# Properties predicted by machine learning for materials that may not exist (not first-principles results)

When Tc in the Al matrix (T = 400 K) is calculated with ML-r²SCAN, the ΔG_seg (bulk → GB) is -0.29 eV.
We ran ML-r²SCAN on W in the Al matrix (T = 450 K) and found that its ΔG_seg (bulk → GB) is -0.36 eV.
When Zn in the Pd matrix (T = 550 K) is calculated with ML-r²SCAN, the ΔG_seg (bulk → GB) is -0.12 eV.
We ran ML-r²SCAN on H in Co at 800 K and found that its ΔG_seg (bulk → GB) is -0.21 eV.
When Mg in the Mo matrix (T = 400 K) is calculated with ML-r²SCAN, the ΔG_seg (bulk → GB) is -0.58 eV.
When Be in the Cu matrix (T = 850 K) is calculated with ML-r²SCAN, the ΔG_seg (bulk → GB) is -0.40 eV.
When Cd in the Al matrix (T = 400 K) is calculated with ML-r²SCAN, the ΔG_seg (bulk → GB) is -0.40 eV.
We ran ML-r²SCAN on Hf in the Ti matrix (T = 650 K) and found that its ΔG_seg (bulk → GB) is -0.14 eV.